Cu(111) on Sr-ended SrHfO3(101) (orthorhombic perovskite structure) was studied in ML-r2SCAN+rVV10 with HSE06 band edges, where its φBn equals 2.6 eV.